# Output of a DFT surrogate for materials that may not exist (not first-principles results)

## TiFeH6 (space group P-1, triclinic)
ML-r²SCAN+U results
remark: without LO-TO splitting
highest Γ-point phonon frequency: 1921 cm-1

## Sn3TiSrO9 (space group P-6c2, hexagonal)
ML-r²SCAN results
remark: without LO-TO splitting
highest Γ-point phonon frequency: 739 cm-1

## Cr3SbO6 (space group P2/c)
ML-r²SCAN+U results
remark: without LO-TO splitting
highest Γ-point phonon frequency: 715 cm-1

## IrPNO5 (space group Pmn21, orthorhombic)
ML-r²SCAN+U+rVV10 results
remark: without LO-TO splitting
highest Γ-point phonon frequency: 1407 cm-1

## HfLaSbO6 (space group P312, trigonal)
ML-r²SCAN results
remark: without LO-TO splitting
highest Γ-point phonon frequency: 675 cm-1

## CdPrCsTe3 (space group Cmcm, orthorhombic)
ML-r²SCAN+rVV10 results
remark: without LO-TO splitting
highest Γ-point phonon frequency: 163 cm-1

## ThBa2Te4 (space group I-42d, tetragonal)
ML-r²SCAN+rVV10 results
remark: without LO-TO splitting
highest Γ-point phonon frequency: 135 cm-1

## AuNa2RbO2 (space group Pnma, orthorhombic)
ML-r²SCAN results
remark: without LO-TO splitting
highest Γ-point phonon frequency: 609 cm-1

## MgPdPtZn (space group F-43m)
ML-r²SCAN results
remark: without LO-TO splitting
highest Γ-point phonon frequency: 251 cm-1

## Cu6Be3Ge9H12S3N14 (space group Cc, monoclinic)
ML-r²SCAN results
remark: without LO-TO splitting
highest Γ-point phonon frequency: 3170 cm-1

## Mn3CuSm4O12 (space group P-1, triclinic)
ML-r²SCAN+U results
remark: without LO-TO splitting
highest Γ-point phonon frequency: 601 cm-1

## AmPO4 (space group P21/c)
ML-r²SCAN results
remark: without LO-TO splitting
highest Γ-point phonon frequency: 1101 cm-1

## CdZnY3Ge3S11 (space group P21/m, monoclinic)
ML-r²SCAN+rVV10 results
remark: without LO-TO splitting
highest Γ-point phonon frequency: 400 cm-1

## Hg3Ga6Te2S4 (space group R-3m, rhombohedral)
ML-r²SCAN+rVV10 results
remark: without LO-TO splitting
highest Γ-point phonon frequency: 368 cm-1

## Bi5Cu3Cd2Ti2Zr3 (space group P-1, triclinic)
ML-r²SCAN results
remark: without LO-TO splitting
highest Γ-point phonon frequency: 231 cm-1

## CdBa2Rb2H8 (space group Pnma, orthorhombic)
ML-r²SCAN results
remark: without LO-TO splitting
highest Γ-point phonon frequency: 1383 cm-1